Compound & Space group & Case & Functional & Result \\
\hline
orthorhombic Ba$_{5}$Se$_{6}$Br$_{2}$ & #71 & (0 1 1) face & an ML model of the study of adsorption in HSE06+D4 (starting from r2SCAN's structures) & HSE06-D4 adsorption energy of OH 0.48 eV \\
YMg2Sn4 & C2/c & (010) surface & ML-RPBE & O adsorption energy (RPBE) -0.98 eV \\